# Learned estimates of DFT results for possibly hypothetical materials (not simulated directly)

Calculations on Ba4BiBr3 [No. 13] with ML-r2SCAN+rVV10 yield a density of states at the Fermi level of 0.478 per eV per atom.
Calculations on MgCdSO [Pm] with ML-r2SCAN+rVV10 and r2SCAN yield a longitudinal piezoelectric g constant maximised over direction of 148 mV m/N.
Calculations on CuNi2SeO6 [No. 1] with ML-r2SCAN+U and HSE06 yield a largest longitudinal piezoelectric charge coefficient of 9.4 pC/N.
Calculations on LaYTa5Ni2Ir [No. 51] with ML-DFT-r2SCAN yield a C44 of 45.1 GPa.
Calculations on rubidium magnesium trichloride (RbMgCl3) [No. 194] with ML-r2SCAN and r2SCAN+rVV10 yield a wavenumber of the highest-lying longitudinal polar phonon of 381 cm-1.
Calculations on a neutral Ca vacancy in Sr11Ca3Sn4 [Fm-3m] (Ca-rich) with ML-DFT-r2SCAN yield an unrelaxed E_form of 1.29 eV.
With ML-DFT-r2SCAN, we obtain for Ca2NiPdZn [No. 8] a product of resistivity and electron mean free path along the least favourable axis of 21.6 ×10⁻¹⁶ Ω m².
Calculations on Sr2MgZn3Se6 [No. 43] with ML-DFT-r2SCAN yield an optical reflectivity at photon energies below E_g of 0.164.